Within ML-r2SCAN, Ba₄RhCu₃ in R3 is found to have a plasma energy ħω_p of 1.90 eV.
Ta₆MnFe₁₇Ga₈ in R3m was studied in ML-r2SCAN, where its plasma energy ħω_p equals 1.78 eV.
NbAlPtW in P-62m was studied in ML-r2SCAN, where its plasma energy ħω_p equals 3.74 eV.
Within ML-r2SCAN, YMgIn₂ in Pmmm is found to have a plasma energy ħω_p of 4.89 eV.
Within ML-r2SCAN, TiTaW₂ in Fm3̄m is found to have a plasma energy ħω_p of 7.70 eV.
Within ML-r2SCAN, Ra₄FeCoCu₂Pt₄ in Immm is found to have a plasma energy ħω_p of 1.98 eV.
Ca₄BPN₂ in P6̄m2 was studied in ML-r2SCAN, where its plasma energy ħω_p equals 1.54 eV.
Within ML-r2SCAN, Co₂Ni₃Ir in Cmmm is found to have a plasma energy ħω_p of 5.18 eV.
Within ML-r2SCAN, Ca₂GaSi₃ in Imm2 is found to have a plasma energy ħω_p of 4.49 eV.
Within ML-r2SCAN, MgPd₅Bi in P4/mmm is found to have a plasma energy ħω_p of 4.71 eV.
Zn₆Pt₂Sn in Immm was studied in ML-r2SCAN, where its plasma energy ħω_p equals 5.42 eV.
La2Rh3PdSb4 in P-4m2 was studied in ML-r2SCAN, where its plasma energy ħω_p equals 3.87 eV.
RuRh₂Pt₆ in Cmce was studied in ML-r2SCAN, where its plasma energy ħω_p equals 5.63 eV.
Ta₂Mo₅ in R3̄m was studied in ML-r2SCAN, where its plasma energy ħω_p equals 6.67 eV.
Within ML-r2SCAN, ScPtGaSi in Cmc2₁ is found to have a plasma energy ħω_p of 3.77 eV.
Within ML-r2SCAN, PdMgCuSn in F-43m is found to have a plasma energy ħω_p of 6.96 eV.
TaMoS3 in P21/m was studied in ML-r2SCAN+rVV10, from the Fermi surface, where its average plasma frequency ωp equals 2.61 eV.
Within ML-r2SCAN, La3In11 in Immm is found to have a plasma energy ħω_p of 3.61 eV.
Within ML-r2SCAN, Sc2InSb in I-4m2 is found to have a plasma energy ħω_p of 3.34 eV.
Within ML-r2SCAN, NiCu₃Au₄ in Cm is found to have a plasma energy ħω_p of 5.88 eV.
Within ML-r2SCAN, RhPd₃Si₂ in P6̄2m is found to have a plasma energy ħω_p of 3.82 eV.
NiPd₆As in Fm3̄m was studied in ML-r2SCAN, where its plasma energy ħω_p equals 3.16 eV.
Within ML-r2SCAN, Ce2Ir2Al in C2/c is found to have a plasma energy ħω_p of 1.61 eV.
LuFe₂Zn₄ in I4/mmm was studied in ML-r2SCAN, where its plasma energy ħω_p equals 3.73 eV.